To the reader: each result here is what a machine-learned model estimates the named functional would give, not a calculation or measurement. Some random noise has been added.

Next is an Au_Si-Br_Si pair in zincblende Si0.5Ge0.5 (modeled as an ordered alloy), where ML-estimated HSE06 hybrid DFT puts the association energy (neutral pair from neutral constituents, isolated defects minus complex) at 1.5 eV.
We report the ML-estimated HSE06 hybrid DFT binding energy of the added interstitial for Ge (germanium) containing the copper interstitial attached to a vacant site bordered by three In in substitutional positions (remark: all defects neutral) as 1.64 eV.
For interstitial C next to interstitial Ru in diamond cubic Si (Fd-3m), ML-estimated HSE06 hybrid DFT gives the binding energy (neutral pair from neutral constituents, > 0 is attractive) as 1.2 eV.
The entry for substitutional Ta adjacent to substitutional Ru in diamond-cubic germanium (No. 227) records the ML-estimated HSE06 hybrid DFT E_bind (neutral defects, energy cost of separating the pair) as 2.0 eV.
In ML-estimated HSE06 hybrid DFT, the pair binding energy (neutral defects, > 0 is attractive) associated with a substitutional Hf atom paired with a Li interstitial defect in α-germanium is about 0.7 eV.
This section concerns As on Ge's site next to Ru on Ge's site in zinc-blende SiGe (F-43m, an ordered alloy), whose binding energy (isolated defects minus complex) for neutral defects in ML-estimated HSE06 hybrid DFT is 1.1 eV.
The ML-estimated HSE06 hybrid DFT data give the complex binding energy (isolated defects minus complex) for neutral pair from neutral constituents for an O_i-Ga_Ge pair in zinc-blende SiGe (F-43m, chemically ordered alloy) as 0.4 eV.
When the (Be$_{Ge}$ + Li$_{i}$) complex in diamond-cubic Ge is treated with ML-estimated HSE06 hybrid DFT, the pair binding energy (energy released on pairing) for neutral defects is 1.65 eV.
The ML-estimated HSE06 hybrid DFT pair binding energy (neutral defects, > 0 is attractive) for Fe at an interstitial site adjacent to a Sc substitutional on Ge in zinc-blende Si0.5Ge0.5 (ordered alloy phase) is 1.85 eV.
Density functional theory with ML-estimated HSE06 hybrid DFT puts the binding energy (positive if they attract) (between neutral defects) for the Co_Si-La_Ge associate in zinc-blende Si0.5Ge0.5 (atomically ordered alloy) at 1.7 eV.
For a substitutional indium impurity adjacent to a substitutional tantalum impurity in diamond cubic Si, the ML-estimated HSE06 hybrid DFT association energy for neutral defects (isolated defects minus complex) is 2.14 eV.
Entry for Al on Ge's site next to Ta on Ge's site in diamond-cubic Ge (Fd-3m): ML-estimated HSE06 hybrid DFT association energy (positive means attraction) for neutral defects = 0.1 eV.
